Properties predicted by machine learning for real and hypothetical materials (not calculations).

Q: What does ML-r2SCAN give for a neutral N vacancy in Hf₃Sc₇In₂FeN₆ in C2 (μ_N at the N-rich limit)?
A: The formation energy E_f is 4.58 eV.